# Values estimated by a neural network for possibly hypothetical materials (not calculations)

Q: What does ML-r2SCAN give for Zr3Ni on amorphous ZrO2 (remark: a learned potential made the glass; this method failed a lab check)?
A: The effective work function is 3.69 eV.

Q: What does ML-r2SCAN give for the largely disordered Sc$_3$Sn/amorphous HfO$_2$ interface, with 4.5 O/nm² at the interface (remark: a learned potential made the glass; this method failed a lab check)?
A: The effective work function is 3.41 eV.

Task: estimate the ML-r2SCAN result for the NiPt/amorphous HfO$_2$ interface (remark: a learned potential made the glass; this method failed a lab check).
Answer: effective work function 4.81 eV

Task: estimate the ML-r2SCAN result for the crystalline Ta$_3$YN$_4$/amorphous SiO$_2$ interface (remark: a learned potential made the glass; this method failed a lab check).
Answer: effective work function 3.72 eV

Task: estimate the ML-r2SCAN result for the largely disordered BeHf/amorphous SiO$_2$ interface (remark: a learned potential made the glass; this method failed a lab check).
Answer: effective work function 3.58 eV

Task: estimate the ML-r2SCAN result for the largely disordered PbTa/amorphous HfO$_2$ interface, with 2 O/nm² at the interface (remark: a learned potential made the glass; this method failed a lab check).
Answer: effective work function 4.06 eV

Task: estimate the ML-r2SCAN result for Zr3La on amorphous HfO2 with 4.5 O/nm² between them (remark: a learned potential made the glass; this method failed a lab check).
Answer: effective work function 3.37 eV

Q: What does ML-r2SCAN give for the Ir$_3$Sc/amorphous HfSiO$_4$ interface, with 2 O/nm² at the interface (remark: a learned potential made the glass; this method failed a lab check)?
A: The effective work function is 4.64 eV.